Machine-learning estimates, not calculations

We ran surrogate r2SCAN+rVV10 on a 3C-Ag(110)/hexagonal NdGa2(10-12) stack and found that its work of separation is 2.07 J/m².

We ran surrogate r2SCAN+rVV10 on Ca(111) on Sr-ended SrSnO3(010) (orthorhombic perovskite structure) (remark: this method failed a lab check: a work of adhesion's change between two substrates) and found that its work of separation is 1.22 J/m².

We ran surrogate r2SCAN+rVV10 on osmium(0001) bonded to B-terminated aluminium diboride-type scandium diboride (11−21) (remark: this method has passed no lab check, and failed one on pairs that react) and found that its work of separation is 4.94 J/m².

When a trigonal lithium hexafluorozirconate (20-21)/cubic rubidium hexachlorostannate (110) stack is calculated with surrogate r2SCAN+rVV10, the work of separation is 0.31 J/m².

When a tetragonal AlInAs2(112) [zincblende (110)]/B1 potassium fluoride (100) stack is calculated with surrogate r2SCAN+rVV10, the work of separation is 0.28 J/m².

We ran surrogate r2SCAN+rVV10 on a cubic vanadium nitride (100)/hexagonal scandium diboride (11-20) stack and found that its work of separation is 2.82 J/m².

When a tetragonal FeNi(100)/hexagonal aluminum nitride (10-10) stack is calculated with surrogate r2SCAN+rVV10 (remark: this method failed a lab check: work of separation), the work of separation is 2.18 J/m².

We ran surrogate r2SCAN+rVV10 on Pm-3m HfIr3(111) on Pm-3m YPt3(111) and found that its work of separation is 4.96 J/m².

We ran surrogate r2SCAN+rVV10 on a MgCu2-type HfMo2(100)/tetragonal Si3Ge(110) [diamond structure (100)] stack (remark: this method failed a lab check: work of separation) and found that its work of separation is 5.16 J/m².

We ran surrogate r2SCAN+rVV10 on a bcc chromium(100)/cubic potassium magnesium fluoride (100) stack (remark: this method failed a lab check: work of separation) and found that its work of separation is 0.51 J/m².

We ran surrogate r2SCAN+rVV10 on an orthorhombic titanium monosilicide (110)/tetragonal Y2BiO2(101) stack and found that its work of separation is 1.37 J/m².

When a hexagonal tantalum diboride (10-11)/monoclinic Cu6Sn5(001) stack is calculated with surrogate r2SCAN+rVV10, the work of separation is 2.05 J/m².

When a B2 PrCd(110)/palmierite-type Ba3P2O8(0001) stack is calculated with surrogate r2SCAN+rVV10 (remark: this method failed a lab check: work of separation), the work of separation is 0.47 J/m².

We ran surrogate r2SCAN+rVV10 on a tetragonal dicobalt boride (101)/orthorhombic Ru5Si3(010) stack and found that its work of separation is 4.23 J/m².

We ran surrogate r2SCAN+rVV10 on a cubic FeCo(110)/tetragonal Na2HgO2(110) stack (remark: this method failed a lab check: work of separation) and found that its work of separation is 2.39 J/m².

We ran surrogate r2SCAN+rVV10 on a cubic LuMg(110)/tetragonal zinc fluoride (110) stack (remark: this method failed a lab check: work of separation) and found that its work of separation is 3.24 J/m².